Calculated results with some random noise added

- wurtzite GaN in P63mc, Sc on Ga's site next to a vacancy of Ga: approximate hybrid DFT (HSE06) (remark: Sc_Ga–v_Ga can rearrange into a lower defect) (-/2-) CTL above the VBM 1 eV